Learned estimates of DFT results (not simulated directly)

According to ML-HSE06 + SOC, the Al0.9375Ga0.0625Sb/In0.0625Ga0.9375Sb heterojunction grown on In0.125Ga0.875Sb(110) (remark: this method failed a lab check) has an electron barrier from the first layer into the second of -0.62 eV. According to ML-HSE06 + SOC, the GaAs0.8125P0.1875/In0.125Al0.875P heterojunction grown on GaP(001) (remark: this method failed a lab check) has an electron barrier from the first layer into the second of -0.53 eV. According to ML-HSE06 + SOC, In0.625Ga0.375As/In0.375Al0.625As0.6875P0.3125 on GaAs(001) (remark: this method failed a lab check) has an electron barrier from the first layer into the second of 0.71 eV. According to ML-HSE06 + SOC, Al0.75Ga0.25As/In0.0625Al0.5Ga0.4375As0.8125P0.1875 on InP(001) (remark: this method failed a lab check) has an electron barrier from the first layer into the second of 0.00 eV. At the ML-HSE06 + SOC level, the InP0.6875Sb0.3125/GaSb heterojunction grown on InP(001) (remark: this method failed a lab check) shows an electron barrier from the first layer into the second of 0.64 eV. According to ML-HSE06 + SOC, the AlSb/CdSe heterojunction grown on InAs(001) (remark: this method failed a lab check) has an electron barrier from the first layer into the second of -1.27 eV. According to ML-HSE06 + SOC, the Al0.875Ga0.125As/Zn0.1875Cd0.8125S heterojunction grown on Al0.0625Ga0.9375As(001) (remark: this method failed a lab check) has an electron barrier from the first layer into the second of -0.84 eV. At the ML-HSE06 + SOC level, the Si0.21875Ge0.78125/Si0.1875Ge0.8125 heterojunction grown on Ge(110) (remark: this method failed a lab check) shows an electron barrier from the first layer into the second of 0.00 eV. At the ML-HSE06 + SOC level, Si/Cd0.4375Mg0.5625S0.8125Se0.1875 on GaAs(110) (remark: this method failed a lab check) shows an electron barrier from the first layer into the second of 0.11 eV. At the ML-HSE06 + SOC level, the In0.25Ga0.75As0.0625Sb0.9375/ZnTe heterojunction grown on InAs(001) (remark: this method failed a lab check) shows an electron barrier from the first layer into the second of 0.78 eV. According to ML-HSE06 + SOC, Hg0.1875Cd0.8125S0.4375Te0.5625/In0.5625Al0.4375P on Ge(110) (remark: this method failed a lab check) has an electron barrier from the first layer into the second of 0.81 eV. According to ML-HSE06 + SOC, the ZnS0.125Se0.875/GaAs heterojunction grown on GaAs0.625P0.375(110) (remark: this method failed a lab check) has an electron barrier from the first layer into the second of 0.01 eV. According to ML-HSE06 + SOC, the In0.75Ga0.25As0.4375P0.5625/AlP heterojunction grown on In0.375Al0.625As(001) (remark: this method failed a lab check) has an electron barrier from the first layer into the second of 0.07 eV. At the ML-HSE06 + SOC level, the InAs0.1875P0.8125/GaAs0.6875Sb0.3125 heterojunction grown on In0.25Ga0.75Sb(001) (remark: this method failed a lab check) shows an electron barrier from the first layer into the second of -0.12 eV. At the ML-HSE06 + SOC level, Al0.0625Ga0.9375N/In0.375Ga0.625N on ZnO(10−10) (remark: this method failed a lab check) shows an electron barrier from the first layer into the second of -0.88 eV. According to ML-HSE06 + SOC, the In0.4375Ga0.5625As/ZnSe0.75Te0.25 heterojunction grown on In0.25Al0.75As(001) (remark: this method failed a lab check) has an electron barrier from the first layer into the second of 0.61 eV.